Machine-learning estimates for real and hypothetical materials (not simulated directly):

We ran ML-r2SCAN+rVV10 on MoSe (Pnma, #62) and found that its plasma frequency is 2.53 eV. We ran ML-r2SCAN+rVV10 on Ta3MoAs8 (Cm) and found that its plasma frequency is 2.20 eV. We ran ML-r2SCAN on La4CuSn (P2_1/m, #11) and found that its plasma frequency is 1.95 eV. We ran ML-r2SCAN on SrPd4Te2 (P4_2/mnm, #136) and found that its plasma frequency is 3.20 eV.